Machine-learning estimates, not calculations

- sphalerite (ZnS), one C atom in an interstitial position with Cl substituting for S as its nearest neighbour: estimated HSE06 (remark: shallow levels aren't counted) transition level above valence band (+2/+1) 0.45 eV
- 2H-MoS2 (P63/mmc), complex of substitutional gallium on the molybdenum sublattice and a chlorine atom at an interstitial site: surrogate HSE06 binding energy in the neutral charge state 1.85 eV
- hexagonal La2O3 (P-3m1), nearest-neighbor pair of a Li_La substitution and beryllium in place of one lanthanum atom: surrogate HSE06 (remark: shallow levels aren't counted) depth of the -4/-5 level below the CBM 0.02 eV
- α-quartz SiO2, Ca_Si substitutional defect as a nearest neighbour of B at a site normally held by Si: surrogate HSE06 binding energy, neutral complex from neutral partners 2.48 eV
- diamond, Be on C's site next to Mn on C's site: ML-estimated HSE06 (remark: shallow levels aren't counted) 0/-1 level, VBM-referenced 2.96 eV
- wurtzite AlN, lanthanum in place of one aluminum atom paired with manganese substituting for aluminum: ML-estimated HSE06 binding energy for all-neutral constituents 0.36 eV
- polar orthorhombic HfO2, -2 state of Si_int: estimated HSE06 activation energy for migration 0.95 eV
- β-Si3N4 (P63/m), Zn_Si-K_i complex: surrogate HSE06 complex binding energy with E_F at mid-gap 1.64 eV
- rutile (TiO2), 1NN complex of one Ti atom in place of a host O atom with interstitial Ni: surrogate HSE06 binding energy (positive if they attract) (Ti_O(+1) + Ni_i(+1) → Ti_O–Ni_i(+2)) 0.69 eV
- zinc-blende GaAs, 1NN complex of W on the Ga sublattice with As occupying one Ga site: surrogate HSE06 binding energy (positive if they attract) (As_Ga(0) + W_Ga(+1) → As_Ga–W_Ga(+1)) 0.37 eV
- fluorite CaF2, vacancy on the F site beside Cl in place of one F atom: surrogate HSE06 (remark: shallow levels aren't counted) ε(0/-1) − E_V 8.58 eV
- SiC, Fe_Si–V_Si complex, q = +2, 4H: ML-predicted r2SCAN hopping barrier for long-range diffusion 5.5 eV
- zinc-blende GaP, one Zn atom in place of a host Ga atom and a single La atom replacing Ga side by side: estimated HSE06 binding energy (positive if they attract) (Fermi level at the conduction band's bottom) 0.06 eV
- bulk 2H-WSe2, first-neighbour pair formed by substitutional Re on the W site and the Mo-on-W substitution: ML-HSE06 (remark: shallow levels aren't counted) location of ε(0/-1) above the valence band edge 1.44 eV
- Si-I, Zn at a site normally held by Si and substitutional In on the Si site on neighbouring sites: ML-HSE06 (remark: shallow levels aren't counted) E_C − ε(+1/0) 1.13 eV
- bixbyite In2O3, nearest-neighbour configuration of Mo at a site normally held by In and the Si-on-In substitution: ML-predicted HSE06 (remark: shallow levels aren't counted) energy of the +3/+2 transition below the conduction band bottom 0.32 eV